Si₄Te₅ (No. 12) by ML-r²SCAN+rVV10 => modulus of rigidity (G) 18.3 GPa
Ac2Al3Ga2FeO12 (P-1) by ML-r²SCAN+U => modulus of rigidity (G) 90 GPa
Er₂MnNi₂Sb₂P₂ (No. 15) by ML-r2SCAN => modulus of rigidity (G) 52 GPa
Na₂Sr(O₂)₂ (No. 4) by ML-PBEsol => modulus of rigidity (G) 25.1 GPa
Li₇MgSn₄Ge₃Si (No. 155) by ML-r²SCAN+rVV10 => modulus of rigidity (G) 30.1 GPa
Nd₂Be₆B₄Rh₉ (No. 5) by ML-r2SCAN => modulus of rigidity (G) 94 GPa
Y₇Ti₈Ni₈BiS₄₀ (No. 58) by ML-r²SCAN+rVV10 => modulus of rigidity (G) 40.9 GPa
TbPd₂Si (No. 62) by ML-r2SCAN => modulus of rigidity (G) 51 GPa